Machine-learning estimates, not calculations

ML-predicted r2SCAN+rVV10 run on P42/mnm V8N(100) on P-421m BaSe3(101) (remark: this method failed a lab check: work of separation) finished: work of separation = 3.56 J/m²
ML-predicted r2SCAN+rVV10 run on MgTe₂ (100) [Pa3̄] with an Ag₂SiO₃ (001) [P2₁2₁2₁] overlayer finished: work of separation = 1.08 J/m²
ML-predicted r2SCAN+rVV10 run on TiSi₂ (021) [Cmcm] with a Ta (100) [Im3̄m] overlayer finished: work of separation = 4.28 J/m²
ML-predicted r2SCAN+rVV10 run on W (100) [Im3̄m] with a PdSi (011) [Pnma] overlayer finished: work of separation = 4.27 J/m²
ML-predicted r2SCAN+rVV10 run on SnF₃ (100) [Fm3̄m] with a ScAs (100) [Fm3̄m] overlayer (remark: this method failed a lab check: work of separation) finished: work of separation = 0.74 J/m²
ML-predicted r2SCAN+rVV10 run on HfMo₂ (111) [Fd3̄m] with a Mg (0001) [P6₃/mmc] overlayer finished: work of separation = 3.46 J/m²
ML-predicted r2SCAN+rVV10 run on Mn₂Au (001) [I4/mmm] with an YP (100) [Fm3̄m] overlayer finished: work of separation = 1.86 J/m²
ML-predicted r2SCAN+rVV10 run on TmIn₃ (100) [Pm3̄m] with a TaAs (103) [I4₁md] overlayer finished: work of separation = 1.8 J/m²